Estimated by a model fitted to DFT

{"compound": "ferroelectric orthorhombic HfO2", "system": "Mn-N pair (Mn_i–N_i)", "method": "ML-HSE06 hybrid DFT", "binding energy Eb (> 0 is attractive) for (Mn_i–N_i)[0] from Mn_i[+1] + N_i[-1] [eV]": 0.92}